Rb3Mn3Cr3NiSb6 (I-4) was studied in ML-r²SCAN, where its bulk modulus K equals 33.1 GPa. Zn5Cu4Si2As2S16 (#139) was studied in ML-r²SCAN, where its CBM effective mass equals 1.03 m_0.